Estimated by a model fitted to DFT

cubic LaZn(100)/polar orthorhombic ZrO2(110) junction | estimated r²SCAN+rVV10 (remark: this method failed a lab check: work of separation) | work of separation: 2.05 J/m²
β-MoTe2(001)/body-centered cubic Ra(100) junction | estimated r²SCAN+rVV10 | work of separation: 0.96 J/m²
tetragonal ZnSnP2(110)/cubic ZnAl2O4(110) junction | estimated r²SCAN+rVV10 | work of separation: 1.13 J/m²
rhombohedral HgIn(10-14)/trigonal Ti2O(01-11) junction | estimated r²SCAN+rVV10 | work of separation: 2 J/m²
F-43m ScPdSb(100) on Fm-3m CaS(100) | estimated r²SCAN+rVV10 | work of separation: 0.73 J/m²
cubic Laves phase HfMo2(111)/rhombohedral CaSnF6(01-12) junction | estimated r²SCAN+rVV10 (remark: this method failed a lab check: work of separation) | work of separation: 2.49 J/m²
α-Tl(0001)/tetragonal Pr2O2Te(101) junction | estimated r²SCAN+rVV10 (remark: this method failed a lab check: work of separation) | work of separation: 0.64 J/m²
cubic HfB12(110)/cubic Nb3Sn(110) junction | estimated r²SCAN+rVV10 | work of separation: 6.09 J/m²
scheelite-type CaZnF4(112)/orthorhombic Ag3AsS4(010) junction | estimated r²SCAN+rVV10 | work of separation: 0.49 J/m²
Fm-3m Au(110) on P63/mmc NiAs(10-11) | estimated r²SCAN+rVV10 | work of separation: 2.12 J/m²
rhombohedral Bi(0001)/rhombohedral TlErS2(0001) junction | estimated r²SCAN+rVV10 (remark: this method failed a lab check: work of separation) | work of separation: 0.25 J/m²
tetragonal Sn(101)/orthorhombic MoGe2(001) junction | estimated r²SCAN+rVV10 | work of separation: 2.34 J/m²